All values below are estimates from a machine-learned model of what the named method would give, not calculations or measurements. Some random noise has been added.

Within ML-estimated DFT (r2SCAN), the relaxed film-substrate work of separation for Cr(110) in contact with Ta2O5(111) across an interface containing H at 0.62 monolayer coverage (remark: not checked against measurements) comes to 0.71 J/m².
ML-estimated r²SCAN+rVV10 predicts the work of separation after relaxation for Cu(111) in contact with RuO2(110) across an interface containing N at 8.9 atoms per nm² (remark: this method has passed no lab check, and failed one on pairs that react) to be 1.02 J/m².
In ML-estimated r²SCAN+rVV10, the relaxed separation work (lower of the values for leaving the impurity on the film or on the substrate) associated with tetragonal zirconia-structured ZrO2(101) coated with W(110), with Cl at 0.80 monolayer coverage at the boundary (remark: this method failed a lab check: a work of adhesion's change between two substrates) is 0.3 J/m².
In the case of the Mo(110)-on-rock salt-structured TaN(001) interface carrying 1.1e15 C atoms per square centimetre (remark: this method has passed no lab check, and failed one on pairs that react), the work of separation after relaxation from ML-estimated r²SCAN+rVV10 is about 3.4 J/m².
What does ML-estimated r²SCAN+rVV10 give for the relaxed work of adhesion of an interface holding 1/3 ML of Mg between Mo(110) and C-terminated W2C(110) (remark: this method has passed no lab check, and failed one on pairs that react)? about 2.75 J/m².
Within the ML-estimated r²SCAN+rVV10 approximation, the relaxed separation energy per unit area for Al(001) bonded to β-gallia-structured Ga2O3(010) with 1.3e15 atoms/cm² of N in between (remark: this method failed a lab check: a work of adhesion's change between two substrates) takes the value 2.3 J/m².
Entry for the Pt(111)/MgGa2O4(001) junction incorporating Ti at 0.81 monolayer coverage (remark: this method failed a lab check: a work of adhesion's change between two substrates): ML-estimated r²SCAN+rVV10 work of separation = 2.5 J/m².
The short answer is that the ML-estimated r²SCAN+rVV10 relaxed separation energy per unit area for the Cu(111)/TiSi-terminated Ti5Si3(0001) stack with 10.5 atoms/nm² of Zr between the layers (remark: this method has passed no lab check, and failed one on pairs that react) is about 3.1 J/m².
With ML-estimated r²SCAN+rVV10, the relaxed separation work (lower of the values for leaving the impurity on the film or on the substrate) for the Au(111)-on-SnO2(110) interface carrying F at a dose of 3.5e14 cm^-2 (remark: this method failed a lab check: a work of adhesion's change between two substrates) is about 1.8 J/m².
The ML-estimated DFT (r2SCAN) number for the work of separation of a film of W(110) on Al2SiO5(001) with F at a dose of 3.3e14 cm^-2 at the interface (remark: not checked against measurements) is 1.4 J/m².
Within the ML-estimated DFT (r2SCAN) approximation, the work of separation after relaxation for the Ni(001)/RuO2(110) junction incorporating 1.1e15 atoms/cm² of C (remark: not checked against measurements) takes the value 1.2 J/m².
Question: For the Sn(100)/B-terminated ScB2(0001) junction incorporating O at a dose of 9.9e14 cm^-2 (remark: not checked against measurements), what is the work of separation (relaxed separated slabs minus the joined interface, per unit area, with the impurity on its preferred side) in ML-estimated DFT (r2SCAN)? Answer: 0.7 J/m².
Within the ML-estimated r²SCAN+rVV10 approximation, the relaxed work of adhesion for the Mo(110)-on-Ti-terminated PbTiO3(100) interface carrying S at 12.2 atoms per nm² (remark: this method failed a lab check: a work of adhesion's change between two substrates) takes the value 0.5 J/m².
Evaluating the interfacial work of separation for the Pt(001)/NaTaO3(120) interface after the addition of 1.2e15 atoms/cm² of O (remark: this method failed a lab check: a work of adhesion's change between two substrates) with ML-estimated r²SCAN+rVV10 gives 0.66 J/m².
At the ML-estimated DFT (r2SCAN) level, the impurity-modified work of separation for the RuAl(110)/B-terminated ZrB2(0001) interface after the addition of B at 10.5 atoms per nm² (remark: not checked against measurements) is 3.2 J/m².
